Q: What does ML-r2SCAN + spin-orbit coupling give for Sr3MgGe2O8 (space group C2/c)?
A: The k-linear spin-splitting coefficient of the valence band is 0.000 eV Å.

Task: estimate the ML-r2SCAN + spin-orbit coupling result for Ge4Te3S2 (space group F-43m, No. 216).
Answer: k-linear spin-splitting coefficient of the valence band 0.310 eV Å

Task: estimate the ML-r2SCAN + spin-orbit coupling result for Pb2HfSe4 (space group P21/m).
Answer: k-linear spin-splitting coefficient of the valence band 0.000 eV Å

Task: estimate the ML-r2SCAN + spin-orbit coupling result for TlSnN3 (space group P-1, No. 2).
Answer: k-linear spin-splitting coefficient of the valence band 0.000 eV Å

Task: estimate the ML-r2SCAN + spin-orbit coupling result for AuPS (space group Pnma, No. 62).
Answer: k-linear spin-splitting coefficient of the valence band 0.000 eV Å

Task: estimate the ML-r2SCAN + spin-orbit coupling result for LuWO4Cl (space group P-1, No. 2).
Answer: k-linear spin-splitting coefficient of the valence band 0.000 eV Å

Q: What does ML-r2SCAN + spin-orbit coupling give for LaZnInS3 (space group Pnma, No. 62)?
A: The k-linear spin-splitting coefficient of the valence band is 0.000 eV Å.

Q: What does ML-r2SCAN + spin-orbit coupling give for Si12H12FP5O3 (space group P-1, No. 2)?
A: The k-linear spin-splitting coefficient of the valence band is 0.000 eV Å.

Task: estimate the ML-r2SCAN + spin-orbit coupling result for Sr3InAs3 (space group Pnma, No. 62).
Answer: k-linear spin-splitting coefficient of the valence band 0.000 eV Å

Q: What does ML-r2SCAN + spin-orbit coupling give for Ca3Tl4Pb3Br8Cl8 (space group Fmm2, No. 42)?
A: The k-linear spin-splitting coefficient of the valence band is 0.161 eV Å.

Q: What does ML-r2SCAN + spin-orbit coupling give for C17H14ClAsO2 (space group P-1, No. 2)?
A: The k-linear spin-splitting coefficient of the valence band is 0.000 eV Å.

Task: estimate the ML-r2SCAN + spin-orbit coupling result for Zr6Ga3Bi3Pd2Rh4 (space group R-3m, No. 166).
Answer: k-linear spin-splitting coefficient of the valence band 0.036 eV Å

Task: estimate the ML-r2SCAN + spin-orbit coupling result for AgInWO5 (space group C2/c).
Answer: k-linear spin-splitting coefficient of the valence band 0.000 eV Å

Q: What does ML-r2SCAN + spin-orbit coupling give for KSnPS4 (space group Pnma, No. 62)?
A: The k-linear spin-splitting coefficient of the valence band is 0.000 eV Å.

Task: estimate the ML-r2SCAN + spin-orbit coupling result for NaSr2ReN4 (space group P2_1/m, No. 11).
Answer: k-linear spin-splitting coefficient of the valence band 0.000 eV Å

Task: estimate the ML-r2SCAN + spin-orbit coupling result for K6HgSe4 (space group P21).
Answer: k-linear spin-splitting coefficient of the valence band 0.166 eV Å

Q: What does ML-r2SCAN + spin-orbit coupling give for C12H11FO2S (space group P-1, No. 2)?
A: The k-linear spin-splitting coefficient of the valence band is 0.000 eV Å.

Q: What does ML-r2SCAN + spin-orbit coupling give for Sr5(AsO4)3Cl (space group P6_3/m, No. 176)?
A: The k-linear spin-splitting coefficient of the valence band is 0.000 eV Å.

Q: What does ML-r2SCAN + spin-orbit coupling give for MgSrCr2O8 (space group R-3)?
A: The k-linear spin-splitting coefficient of the valence band is 0.000 eV Å.

Task: estimate the ML-r2SCAN + spin-orbit coupling result for Zr(HVS3)2 (space group P-3m1, No. 164).
Answer: k-linear spin-splitting coefficient of the valence band 0.000 eV Å

Task: estimate the ML-r2SCAN + spin-orbit coupling result for Ba4As2O9 (space group P6_3/m, No. 176).
Answer: k-linear spin-splitting coefficient of the valence band 0.000 eV Å

Q: What does ML-r2SCAN + spin-orbit coupling give for C6H7NO6S2 (space group P-1, No. 2)?
A: The k-linear spin-splitting coefficient of the valence band is 0.000 eV Å.

Q: What does ML-r2SCAN + spin-orbit coupling give for C18H18SiSn (space group P-1, No. 2)?
A: The k-linear spin-splitting coefficient of the valence band is 0.000 eV Å.

Q: What does ML-r2SCAN + spin-orbit coupling give for RbTlUO4 (space group I4mm, No. 107)?
A: The k-linear spin-splitting coefficient of the valence band is 0.269 eV Å.

Task: estimate the ML-r2SCAN + spin-orbit coupling result for K2Ca4Si4O13 (space group P-1).
Answer: k-linear spin-splitting coefficient of the valence band 0.000 eV Å

Q: What does ML-r2SCAN + spin-orbit coupling give for SnSeS (space group C2, No. 5)?
A: The k-linear spin-splitting coefficient of the valence band is 0.176 eV Å.

Task: estimate the ML-r2SCAN + spin-orbit coupling result for Rb3Ho2ScSe6 (space group C2/m, No. 12).
Answer: k-linear spin-splitting coefficient of the valence band 0.000 eV Å

Task: estimate the ML-r2SCAN + spin-orbit coupling result for CaRh2(SeO3)4 (space group P2/m, No. 10).
Answer: k-linear spin-splitting coefficient of the valence band 0.000 eV Å

Task: estimate the ML-r2SCAN + spin-orbit coupling result for Gd11Th2GaO22 (space group P21/m).
Answer: k-linear spin-splitting coefficient of the valence band 0.000 eV Å

Task: estimate the ML-r2SCAN + spin-orbit coupling result for Ba4N2IF (space group R-3m, No. 166).
Answer: k-linear spin-splitting coefficient of the valence band 0.000 eV Å

Q: What does ML-r2SCAN + spin-orbit coupling give for Pr2MgSnO6 (space group P2_1/c, No. 14)?
A: The k-linear spin-splitting coefficient of the valence band is 0.000 eV Å.

Q: What does ML-r2SCAN + spin-orbit coupling give for Y7Sc7Ni2I24 (space group C2/c, No. 15)?
A: The k-linear spin-splitting coefficient of the valence band is 0.000 eV Å.